Rough figures, taken from calculations and perturbed at random

Within approximate HSE06, an As_Si substitution next to substitutional F on the O sublattice in α-quartz SiO2 (remark: the host may rearrange around F_O(0)) is found to have a binding energy in the neutral charge state of 5.09 eV.
Cl occupying one C site and Be occupying one Si site on neighbouring sites in 4H-SiC was studied in approximate HSE06, where its binding energy of the complex formed via Be_Si(-2) + Cl_C(+1) → Be_Si–Cl_C(-1) equals 3.23 eV.
Al on the Ge sublattice paired with the O monovacancy at nearest-neighbour distance in quartz-type GeO2 was studied in approximate HSE06 (remark: a lower state of Al_Ge–v_O(+2) may be missing), where its binding energy associated with Al_Ge(0) + v_O(+2) → Al_Ge–v_O(+2) equals 0.69 eV.
The +2 state of the Mo interstitial in AlN (wurtzite, unpaired electrons: 2) was studied in approximate r2SCAN, where its long-range migration barrier (within the (0 0 1) plane) equals 2.14 eV.
An extra H atom between lattice sites adjacent to the Cl-on-Te substitution in zinc-blende CdTe [F-43m] was studied in approximate HSE06, where its pair binding energy at total charge 0 equals 1.26 eV.
Substitutional Au on the Ti sublattice diffusing with a Ti vacancy in C54 TiSi2 was studied in approximate r2SCAN, where its energy barrier for diffusion (excluding formation) (along [0 1 1]) equals 4.33 eV.
As on Ga's site next to Sn on Ga's site in zinc-blende GaAs [F-43m] was studied in approximate HSE06, where its pair binding energy at total charge +2 equals -0.38 eV.
A single Si atom replacing La directly beside substitutional Si on the La site in hexagonal La2O3 [P-3m1] was studied in approximate HSE06, where its +2/0 charge-state transition energy above the VBM equals 4.39 eV.